Rough figures, taken from calculations and perturbed at random

Calculations on W on Hf's site next to a vacancy of O in monoclinic HfO2 (P21/c) with approximate HSE06 yield an energy lowering upon pairing, W_Hf(0) + v_O(+1) → W_Hf–v_O(+1) of 0.73 eV.